However they are worded, all statements below give machine-learned estimates of the named method's results, not calculations or measurements. Some random noise has been added.

The relaxed work of separation (impurity left on the energetically preferred surface) obtained with ML-DFT-r2SCAN for a layer of Ru(0001) on a substrate of TaN(001) (rock salt type) with a sheet density of 8.3e14 Cl atoms per cm² sandwiched between them (remark: not checked against measurements) is 0.7 J/m².
This section concerns Pd(001) on Pd-terminated delafossite-structured PdCoO2(0001) with 4.9 Cl atoms per square nanometre between them (remark: this method has passed no lab check, and failed one on pairs that react), whose work of separation (relaxed, with the impurity staying on whichever surface gives the lower energy) in ML-r2SCAN+rVV10 is 1.1 J/m².
The ML-r2SCAN+rVV10 data give the relaxed separation energy per unit area for the TiAl(101)/X1 oxyorthosilicate-structured La2SiO5(-101) junction incorporating C at 9.7 atoms per nm² (remark: this method failed a lab check: a work of adhesion's change between two substrates) as about 1.05 J/m².
Evaluating the relaxed work of separation (impurity left on the energetically preferred surface) for La(111) on B-terminated CuAl2-structured Ta2B(001) with N at an areal density of 10.5 nm^-2 trapped beneath the film (remark: not checked against measurements) with ML-DFT-r2SCAN gives 2.3 J/m².
Result for the Cu(111)/orthorhombic perovskite-structured LaScO3(100) boundary decorated with an amount of C equivalent to 0.58 ML (remark: not checked against measurements), ML-DFT-r2SCAN level, relaxed separation work: 0.5 J/m².
System: lithium niobate-structured LiTaO3(10-10) covered first with a sheet density of 9.9e14 S atoms per cm² and then with Cr(110) (remark: not checked against measurements); functional: ML-DFT-r2SCAN; relaxed separation work (lower of the values for leaving the impurity on the film or on the substrate): 0.04 J/m².
Within ML-DFT-r2SCAN, the work of adhesion (energy per area to part the interface into relaxed surfaces, leaving the impurity where the energy is lower) for Pb(111) on Zr-terminated 211 MAX-structured Zr2SnC(0001) with O impurities at 1.3e15 cm⁻² where the two meet (remark: not checked against measurements) comes to 0.3 J/m².
This section concerns the Ag(001)/Ti-terminated Mn5Si3-structured Ti5Si3(0001) stack with N at a dose of 8.4e14 cm^-2 between the layers (remark: this method has passed no lab check, and failed one on pairs that react), whose relaxed separation work (lower of the values for leaving the impurity on the film or on the substrate) in ML-r2SCAN+rVV10 is about 0.97 J/m².
The predicted relaxed work of separation (impurity left on the energetically preferred surface) for the Os(0001)-on-δ-MoN-structured MoN(10-10) interface carrying a sheet density of 8.5e14 Zr atoms per cm² (remark: not checked against measurements), using ML-DFT-r2SCAN, is 3.0 J/m².
System: Cu(111) deposited over H at a coverage of 0.38 ML on lithium niobate-structured LiTaO3(10-10) (remark: not checked against measurements); functional: ML-DFT-r2SCAN; relaxed work of adhesion: 0.4 J/m².
Within the ML-r2SCAN+rVV10 approximation, the relaxed work of separation (impurity left on the energetically preferred surface) for fluorite-structured ThO2(111) coated with TiN(001), with 1.1e15 atoms/cm² of Cl at the boundary (remark: this method failed a lab check: a work of adhesion's change between two substrates) takes the value 0.6 J/m².
Using ML-r2SCAN+rVV10, we find that the relaxed adhesion energy (work per area to split the interface, minimized over which surface keeps the impurity) for CuZn(110) bonded to Co2Si-structured Ni2Si(210) with 7.3e14 N atoms per square centimetre in between (remark: this method has passed no lab check, and failed one on pairs that react) is 2.4 J/m².
The table lists the ML-DFT-r2SCAN relaxed separation energy per unit area for the Sn(100)/α-MoB-structured MoB(110) junction incorporating 8.9 atoms of N per square nanometre (remark: not checked against measurements) as about 0.6 J/m².
